Formula  Symmetry  Case  Method  Remark  Result
Al3NbBa2  P-3m1  -  ML-r2SCAN meta-GGA  -  G 22.5 GPa
ZnO (0001) with a C49-TiSi2 overlayer  -  -  ML-r2SCAN with HSE06 band edges  this method failed a lab check  ΦBn -0.78 eV
InAsSe3  P-31m  -  ML-r2SCAN+rVV10  -  hole effective mass 0.76 m0
Hg0.375Zn0.0625Cd0.5625Se/Al0.3125Ga0.6875As0.0625Sb0.9375 on InP(001)  -  -  ML-HSE06 + SOC  this method failed a lab check  barrier height for electrons going from Hg0.375Zn0.0625Cd0.5625Se to Al0.3125Ga0.6875As0.0625Sb0.9375 1.33 eV
GaIrV2O8  C2/m  -  ML-r2SCAN+U  -  bulk modulus 119 GPa
Cs2HgTe2  Cmc2_1  -  ML-r2SCAN meta-GGA  -  clamped-ion permittivity ε∞ computed with the r2SCAN functional 5.42
UZn7Si7SbAs14  P4  -  ML-r2SCAN+rVV10  -  bulk modulus 74 GPa
amorphous La31Zr29Hf21Ta19 oxide  -  -  ML-r2SCAN+rVV10  a learned potential made the glass  ΔEf -3.62 eV/atom
C7H9MnNO7  P-1  -  ML-r2SCAN+U+rVV10  -  G 12.1 GPa
NbOsAs  F-43m  -  ML-r2SCAN meta-GGA  -  electron effective mass m* 0.228 m0
Na2NiAuO4  P2/m  -  ML-r2SCAN meta-GGA  -  heat of formation -1.10 eV/atom
Fe3GaIr2O9  P63/mcm  (0001) surface  ML-r2SCAN meta-GGA  -  surface energy γ 1.20 J/m^2